| Formula | Space group | Method | Remark | Result |
|---|---|---|---|---|
| Cs2Ga2O10P2 | P-1 | ML-r2SCAN+U | - | shear modulus 14 GPa |
| Ca2Cd2SSe3 | C2 | ML-HSEsol | - | electronic permittivity 4.5 |
| molybdenum(110) deposited on yttrium diboride (10−11) (aluminium diboride structure) | - | ML-r2SCAN+rVV10 | this method failed a lab check | work of separation 3.6 J/m² |
| Li18Mn2ZnAu6 | R3m | ML-DFT-r2SCAN | - | energy of formation -0.3 eV/atom |